Machine-learned estimates follow: all values approximate what the named method would give, and none is a calculation or measurement. Some random noise has been added.

ML-predicted DFT-HSE06 puts the E_bind (energy released on pairing) for neutral defects for a Cd(Ge)-Ru(Si) pair in zincblende Si₀.₅Ge₀.₅ (ordered alloy phase) at 0.5 eV.
For the work of separation (relaxed separated slabs minus the joined interface, per unit area, with the impurity on its preferred side) for Ga(010) on rutile-type MgF2(110) with 3.4 atoms/nm² of S trapped beneath the film (remark: this method failed a lab check: a work of adhesion's change between two substrates), the ML-predicted r²SCAN+rVV10 value is 0.74 J/m².
The predicted pair binding energy (isolated defects minus complex) for neutral defects for Sn on Si's site next to interstitial Cu in diamond cubic Si (Fd-3m), using ML-predicted DFT-HSE06, is 0.1 eV.
If ML-predicted DFT-r2SCAN is used for one Sb atom in place of a host Ge atom located at the Ge(110)/La boundary (remark: an idealized interface), the resulting segregation energy (minimum dopant energy over interface sites minus its energy within the semiconductor) is -1.28 eV.
The ML-predicted DFT-HSE06 result for the complex binding energy (energy cost of separating the pair) for neutral defects of Be on Ge's site next to Bi on Ge's site in diamond-cubic Ge (Fd-3m) is about 1.3 eV.
Note that the ML-predicted DFT-r2SCAN relaxed adhesion energy (work per area to split the interface, minimized over which surface keeps the impurity) for the interface between CuAu(101) and SiC(10-10) (4H type) containing H at 1/4 monolayer coverage (remark: not checked against measurements) is 1.1 J/m².
Going by ML-predicted DFT-HSE06, the total binding energy (fully separated minus clustered, neutral charge states throughout) for a cluster of one Bi and two B substituted next to a vacancy in diamond-cubic Ge (Fd-3m) should be about 1.78 eV.
In the ML-predicted DFT-r2SCAN description of Ag(111) on ZrO2-terminated cubic perovskite-type BaZrO3(001) with O at a coverage of 0.54 ML trapped beneath the film (remark: not checked against measurements), the work of separation is 1.00 J/m².
Q: What is the ML-predicted DFT-r2SCAN work of adhesion (energy per area to part the interface into relaxed surfaces, leaving the impurity where the energy is lower) for Ni(001) deposited over 5.1e14 H atoms per square centimetre on delafossite-type PtCoO2(01-12) (remark: not checked against measurements)? A: 2.2 J/m².
For the E_bind for neutral pair from neutral constituents (energy released on pairing) for a pair made of a rhenium substitutional on silicon and the lithium interstitial in zinc-blende SiGe (F-43m, no. 216, alloy with ordered site occupancy), the ML-predicted DFT-HSE06 value is 1.7 eV.
Going by ML-predicted DFT-r2SCAN, the dopant segregation energy for the B-on-Si substitution sitting between the amorphous Hf0.6Mg0.4O1.6 film and the Si(001) surface (remark: an idealized interface; a learned potential made the glass) should be -0.4 eV.
In ML-predicted DFT-HSE06, the pairing energy (neutral pair from neutral constituents, positive if bound) associated with Ag on Ge's site next to interstitial Ni in zinc-blende SiGe (F-43m, an ordered alloy) is 1.66 eV.
For the binding energy (separated minus paired, all defects neutral) of N occupying one Se site directly beside the N adatom in monolayer MoSe2, ML-predicted DFT-HSE06 yields 1.0 eV.
In the case of TiAl(101) on fluorite-type CaF2(111) with a sheet density of 9.8e14 S atoms per cm² where the two meet (remark: this method failed a lab check: a work of adhesion's change between two substrates), the work of adhesion (energy per area to part the interface into relaxed surfaces, leaving the impurity where the energy is lower) from ML-predicted r²SCAN+rVV10 is 0.7 J/m².
Checked the ML-predicted DFT-r2SCAN best-site segregation energy for substitutional S on the Si site at the junction of TaPt2 and Si(001) (remark: an idealized interface) and got about -2.2 eV.
